Estimates from a network trained on simulations for possibly hypothetical materials:

## amorphous Si69La26Ti5 oxynitride with 7% N
ML-DFT-r2SCAN results
remark: a learned potential made the glass
predicted electronic gap counting tail states: 3.24 eV

## a-Si7Sb30Te17Se46
ML-DFT-HSE06 results
remark: a learned potential made the glass
predicted electronic gap not counting tail states: 1.83 eV

## a-Ge24Sb19Te57
ML-r2SCAN+D3 results
remark: a learned potential made the glass
predicted electronic gap not counting tail states: 0.95 eV

## a-As60Te35Se5
ML-DFT-HSE06 results
remark: a learned potential made the glass
predicted electronic gap not counting tail states: 1.44 eV